Throughout this document, values are a machine-learned model's estimates of what the named functional would produce, not calculations or measurements. Some random noise has been added.

Question: For the interface between Sb(0001) and β-gallia-type Al2O3(100) containing Cl at 0.33 monolayer coverage (remark: this method failed a lab check: a work of adhesion's change between two substrates), what is the relaxed separation work (lower of the values for leaving the impurity on the film or on the substrate) in estimated r2SCAN+rVV10? Answer: about 0.31 J/m².
Q: What is the estimated r2SCAN relaxed work of separation (impurity left on the energetically preferred surface) for the Sn(100)/W2C(111) (ζ-Fe2N structure) interface after the addition of 2/3 ML of S (remark: not checked against measurements)? A: 0.4 J/m².
System: Bi(0001) on RuB2(110) (ruthenium diboride structure) with O at 6.8 atoms per nm² where the two meet (remark: this method has passed no lab check, and failed one on pairs that react); functional: estimated r2SCAN+rVV10; impurity-modified work of separation: 0.85 J/m2.
Estimated r2SCAN relaxed separation work for VSi-ended V3Si(001) (A15 structure) covered first with Cl impurities at 1.3e15 cm⁻² and then with In(101) (remark: not checked against measurements): about 0.98 J/m2.
Based on estimated r2SCAN+rVV10, the work of adhesion (energy per area to part the interface into relaxed surfaces, leaving the impurity where the energy is lower) for Ca-ended CaSnO3(010) (orthorhombic perovskite structure) covered first with Si at a coverage of 0.85 ML and then with Ag(111) (remark: this method failed a lab check: a work of adhesion's change between two substrates) is estimated at 1.70 J/m².
The estimated r2SCAN result for the interfacial work of separation (both surfaces relaxed, impurity retained by the one that binds it more strongly) of a layer of Pd(001) on a substrate of rock salt-type NbN(001) with Cl at an areal density of 6.2 nm^-2 sandwiched between them (remark: not checked against measurements) is 0.5 J/m2.
The short answer is that the estimated r2SCAN impurity-modified work of separation for the Ag(111)/MoB(112) (α-MoB structure) stack with 5.2e14 atoms/cm² of N between the layers (remark: not checked against measurements) is about 0.9 J/m².
